{"formula": "Ni5SrSn4Sb3", "sg": "I4mm", "xc": "ML-r2SCAN", "bulk elastic modulus [GPa]": 88}